Surrogate-model predictions

According to surrogate r2SCAN+rVV10, Fd-3m NdMg<sub>2</sub>(110) on top of P6<sub>3</sub>/m Ti<sub>3</sub>Se<sub>4</sub>(10-10) has a work of separation of 1.72 J/m2.
At the surrogate r2SCAN+rVV10 level, P-62m Pt2Ge(10-10) on R-3m BaNiF6(10-10) (remark: this method failed a lab check: work of separation) shows a work of separation of 1.1 J/m2.
According to surrogate r2SCAN+rVV10, Cmcm LaRh(001) on top of P6/mmm VB<sub>2</sub>(10-12) has a work of separation of 2.97 J/m2.
According to surrogate r2SCAN+rVV10, Pm-3m YZn(110) on top of F-43m LiAlGe(110) (remark: this method failed a lab check: work of separation) has a work of separation of 1.94 J/m2.
According to surrogate r2SCAN+rVV10, Cmcm LaRh(111) on top of Pm-3m Ti<sub>3</sub>InN(110) has a work of separation of 3.1 J/m2.
According to surrogate r2SCAN+rVV10, Cmcm YGe(111) on top of P2<sub>1</sub>3 OsSi(110) (remark: this method failed a lab check: work of separation) has a work of separation of 2.87 J/m2.
At the surrogate r2SCAN+rVV10 level, P4/nmm PrOI(001) on Pm-3m BaZrO3(100) shows a work of separation of 0.37 J/m2.
According to surrogate r2SCAN+rVV10, Pm-3n W(111) on top of I4/mcm CoSn<sub>2</sub>(100) has a work of separation of 3.88 J/m2.
At the surrogate r2SCAN+rVV10 level, P6<sub>3</sub>/m Nb<sub>3</sub>S<sub>4</sub>(10-10) on top of Pm-3m Na<sub>3</sub>OCl(100) (remark: this method failed a lab check: work of separation) shows a work of separation of 1.74 J/m2.
At the surrogate r2SCAN+rVV10 level, P63/mcm Hf5Ge3(10-10) on Fd-3m LaRu2(100) shows a work of separation of 3.68 J/m2.
At the surrogate r2SCAN+rVV10 level, Im-3m W(111) on top of P6/mmm ThIr<sub>5</sub>(10-10) shows a work of separation of 5.32 J/m2.
According to surrogate r2SCAN+rVV10, I4/mmm VNi<sub>3</sub>(101) on top of I4/mmm Ba<sub>2</sub>PbO<sub>4</sub>(001) (remark: this method failed a lab check: work of separation) has a work of separation of 3.18 J/m2.
At the surrogate r2SCAN+rVV10 level, P63/mmc Zr(0001) on I-42d CuPN2(110) (remark: this method failed a lab check: work of separation) shows a work of separation of 4.33 J/m2.
According to surrogate r2SCAN+rVV10, R-3c LaAlO3(10-14) on Pnma GeSe(001) has a work of separation of 0.74 J/m2.
According to surrogate r2SCAN+rVV10, P6/mmm TaB<sub>2</sub>(10-11) on top of F-43m ScNiBi(110) (remark: this method failed a lab check: work of separation) has a work of separation of 2.28 J/m2.
At the surrogate r2SCAN+rVV10 level, the Pd(111)–anti-CdI2-structured Nb<sub>2</sub>C(01−11) interface (remark: this method has passed no lab check, and failed one on pairs that react) shows a work of separation of 4.26 J/m2.